Approximate values from a learned model:

With ML-r²SCAN, we obtain for IrRh$_5$W$_2$ (space group Amm2, orthorhombic) a Debye temperature from the mean phonon frequency of 324 K.

Calculations on AgCuLiPS$_4$ (space group P2$_1$, monoclinic) with ML-r²SCAN+rVV10 yield a Debye temperature from the mean phonon frequency of 459 K.

With ML-r²SCAN, we obtain for Y$_4$N$_2$SeS$_2$ (space group C2/m, monoclinic) a Debye temperature from the mean phonon frequency of 471 K.

Calculations on IrSbSi (space group P2$_1$/c, monoclinic) with ML-r²SCAN yield a Debye temperature from the mean phonon frequency of 394 K.

Calculations on PtO2 (space group P42/mnm) with ML-r²SCAN+U yield a Debye temperature from the mean phonon frequency of 803 K.

Calculations on Al$_5$AgSe$_8$ (space group F-43m, cubic) with ML-r²SCAN yield a Debye temperature from the mean phonon frequency of 358 K.

With ML-r²SCAN+rVV10, we obtain for Tl$_2$Rb$_3$Cl$_9$ (space group R-3c, rhombohedral) a Debye temperature from the mean phonon frequency of 228 K.

With ML-r²SCAN, we obtain for In2SiO3 (space group I-42m) a Debye temperature from the mean phonon frequency of 669 K.

Calculations on BaN$_2$H$_4$ (space group P2$_1$/c, monoclinic) with ML-r²SCAN yield a Debye temperature from the mean phonon frequency of 1932 K.

With ML-r²SCAN, we obtain for TiCuMnS$_4$ (space group Cm, monoclinic) a Debye temperature from the mean phonon frequency of 397 K.

Calculations on MnRh$_3$La (space group Pm-3m, cubic) with ML-r²SCAN yield a Debye temperature from the mean phonon frequency of 252 K.

Calculations on Tm$_2$NdPoAsS$_3$ (space group Cm, monoclinic) with ML-r²SCAN yield a Debye temperature from the mean phonon frequency of 299 K.

Calculations on PbSn$_2$Be$_3$Se$_8$O$_{24}$ (space group R32, rhombohedral) with ML-r²SCAN yield a Debye temperature from the mean phonon frequency of 772 K.

Calculations on Ir$_4$Ni$_6$Zn$_2$Sr (space group F-43m, cubic) with ML-r²SCAN yield a Debye temperature from the mean phonon frequency of 313 K.

Calculations on MoBaN$_3$ (space group C2/m, monoclinic) with ML-r²SCAN yield a Debye temperature from the mean phonon frequency of 702 K.

With ML-r²SCAN, we obtain for Tc$_3$La$_2$O$_9$ (space group P-3c1, trigonal) a Debye temperature from the mean phonon frequency of 650 K.

With ML-r²SCAN+rVV10, we obtain for Ag$_3$Ni$_2$Ga$_3$Mg$_4$Se$_{12}$ (space group Cm, monoclinic) a Debye temperature from the mean phonon frequency of 300 K.

Calculations on PdSmF$_6$ (space group P-1, triclinic) with ML-r²SCAN yield a Debye temperature from the mean phonon frequency of 492 K.

With ML-r²SCAN, we obtain for Mn3AuBr (space group Pm-3m) a Debye temperature from the mean phonon frequency of 247 K.

Calculations on Re2Hg5Pb2S3O10 (space group P21) with ML-r²SCAN+rVV10 yield a Debye temperature from the mean phonon frequency of 540 K.

Calculations on Bi$_5$Pr$_3$O$_{12}$ (space group I-43m, cubic) with ML-r²SCAN yield a Debye temperature from the mean phonon frequency of 524 K.

Calculations on NaB$_3$O$_5$ (space group Pna2$_1$, orthorhombic) with ML-r²SCAN yield a Debye temperature from the mean phonon frequency of 1240 K.

With ML-r²SCAN+rVV10, we obtain for BeCd2ZnSe4 (space group I-4) a Debye temperature from the mean phonon frequency of 340 K.

Calculations on V$_2$CrNaO$_7$ (space group P2/c, monoclinic) with ML-r²SCAN+U yield a Debye temperature from the mean phonon frequency of 772 K.